These calculated values have been blurred a little, so none is exact

approximate HSE run on monoclinic HfO₂, vacancy–sulfur defect pair (V_O–S_O) (remark: a level of S_O–v_O may be missing) finished: binding energy Eb (S_O[-] + V_O[-] -> (S_O-V_O)[2-], > 0 is attractive) = 0.87 eV